Machine-learning estimates, not calculations

compound & space group & case & method & result \\
\hline
β-Si3N4 & - & P-on-Si substitution with Ga on the Si sublattice as its nearest neighbour & surrogate HSE06 & association energy for Ga_Si(-1) + P_Si(-3) → Ga_Si–P_Si(-4) -1.41 eV \\
diamond cubic Si & Fd-3m & nearest-neighbor pair of substitutional magnesium on the silicon sublattice and a Ga_Si substitution & ML-estimated HSE06 & binding energy (positive if they attract) (between neutral defects) 1.35 eV \\
monoclinic HfO2 & - & Cu occupying one Hf site and Zr on the Hf sublattice side by side & surrogate HSE06 & pair binding energy for a Fermi level at the host's own trapped hole's level 0.04 eV \\
zinc-blende GaP & - & Sb_Ga-V_Ga pair & surrogate HSE06 & reaction energy gain for Sb_Ga(+2) + v_Ga(-3) → Sb_Ga–v_Ga(-1) 2.11 eV \\
Hf0.5Zr0.5O2 in hafnia's polar orthorhombic form, with Hf and Zr in alternate (001) planes & - & single Li interstitial next to Ga occupying one Hf site & ML-estimated HSE06 & binding energy (positive if they attract) (between neutral defects) 5.15 eV \\
4H-SiC & P63mc & Ag on Si's site next to vanadium (V, which isn't a vacancy) on Si's site & ML-HSE06 & binding energy E_b for (Ag_Si–vanadium_Si)^{•} formed from Ag_Si^{×} + vanadium_Si^{•} (energy released on pairing) 0.43 eV \\
InGaZnO4 & P2/m & interstitial Co and Hf occupying one Ga site side by side, an ordered alloy & ML-predicted HSE06 & fixed-charge binding energy for Hf_Ga(+1) + Co_i(+1) → Hf_Ga–Co_i(+2) -0.25 eV \\
sphalerite ZnSe & - & Ag_Zn-V_Zn complex & estimated HSE06 & complex binding energy with E_F at mid-gap -0.44 eV \\
rutile GeO2 & - & Lu-on-Ge substitution paired with Sr occupying one Ge site at nearest-neighbour distance & surrogate HSE06 & complex binding energy, Lu_Ge(0) + Sr_Ge(+2) → Lu_Ge–Sr_Ge(+2) 0.99 eV \\
θ-Al2O3 & - & Si at a site normally held by O directly beside a single Li atom replacing Al & ML-estimated HSE06 & pair binding energy at total charge +4 6.63 eV \\
wurtzite GaN & - & Mn on Ga's site next to Nb on Ga's site & ML-estimated HSE06 & neutral complex dissociation energy 1.97 eV \\
diamond & - & interstitial H with F occupying one C site as its nearest neighbour & ML-HSE06 & binding energy for all-neutral constituents 4.29 eV \\
bulk 2H-WS2 & - & V_S defect paired with I at a site normally held by S at nearest-neighbour distance & ML-predicted HSE06 & pair binding energy for a Fermi level at the valence band's top 0.22 eV \\
2H-WSe2 & P63/mmc & Ge_W-Mo_W pair & surrogate HSE06 & pair binding energy for a Fermi level at mid-gap -0.16 eV \\
zinc-blende SiGe & F-43m & interstitial F next to interstitial N, an ordered alloy & estimated HSE06 & reaction energy gain for F_i(+1) + N_i(-1) → F_i–N_i(0) 1.37 eV \\
MgO & Fm-3m & complex of substitutional Li on the Mg sublattice and Zr in place of one Mg atom & estimated HSE06 & binding energy (positive if they attract) (Li_Mg(-1) + Zr_Mg(+1) → Li_Mg–Zr_Mg(0)) 0.58 eV \\
monoclinic ZrO2 & - & first-neighbour pair formed by the Sr_Zr substitutional defect and Ga occupying one O site & estimated HSE06 & binding energy at E_F = the conduction band's bottom -0.59 eV \\
zinc-blende GaAs & - & nearest-neighbour configuration of the As_i defect and the Li_i defect & ML-predicted HSE06 & binding energy, neutral complex from neutral partners 1.22 eV \\
hexagonal La2O3 & - & Zr on La's site next to interstitial N & surrogate HSE06 & charge-conserving binding energy for Zr_La(+1) + N_i(-1) → Zr_La–N_i(0) 0.73 eV \\
diamond-cubic Ge & - & Cu_i defect as a nearest neighbour of one As atom in place of a host Ge atom & ML-predicted HSE06 & energy gain upon As_Ge(+1) + Cu_i(+1) + 2 e⁻ → As_Ge–Cu_i(0) 0.1 eV \\
bixbyite In2O3 & - & Al replacing an In atom next to Be in place of one In atom & ML-HSE06 & binding energy (positive if they attract) (Al_In(0) + Be_In(-1) → Al_In–Be_In(-1)) -0.04 eV \\
zinc-blende ZnS & - & Br at a S site next to F at a S site & surrogate HSE06 & binding energy with pair and constituents neutral 1.74 eV \\
C-type Y2O3 & - & nearest-neighbor pair of substitutional Ca on the Y sublattice and substitutional As on the Y sublattice & estimated HSE06 & pair binding energy (As_Y(+2) + Ca_Y(-1) → As_Y–Ca_Y(+1)) 0.75 eV \\
monoclinic Ga2O3 & - & nearest-neighbor pair of a Co interstitial and C in place of one O atom & ML-estimated HSE06 & binding energy (positive if they attract) (between neutral defects) 1.77 eV \\
wurtzite AlN & P63mc & single As atom replacing Al adjacent to Ga at a site normally held by Al & ML-HSE06 & defect-pair binding energy for As_Al(0) + Ga_Al(0) → As_Al–Ga_Al(0) 0.05 eV \\
zinc-blende CdTe & - & Y_Cd-F_i pair & surrogate HSE06 & binding energy (positive if they attract) (between neutral defects) 1.88 eV \\
alpha-quartz SiO2 & P3221 & As_Si-Ca_Si complex & ML-predicted HSE06 & stabilization energy of the pair in As_Si(+1) + Ca_Si(0) → As_Si–Ca_Si(+1) 1.08 eV \\
hexagonal BN & - & nearest-neighbor pair of a N vacancy and a F_N substitution & surrogate HSE06 & binding energy (positive if they attract) (F_N(0) + v_N(+1) → F_N–v_N(+1)) 1.29 eV \\
c-BAs & - & selenium substituting for arsenic next to an extra, interstitial cobalt atom & surrogate HSE06 & binding energy (positive if they attract) (Fermi level at the valence band's top) -0.56 eV \\
2H-MoS2 & P63/mmc & nearest-neighbour configuration of the F_S substitutional defect and interstitial Na & estimated HSE06 & neutral complex dissociation energy 0.8 eV \\
zinc-blende InP & F-43m & Se in place of one P atom paired with a Ti_In substitution & ML-estimated HSE06 & binding energy (positive if they attract) (Se_P(+1) + Ti_In(0) → Se_P–Ti_In(+1)) 0.11 eV \\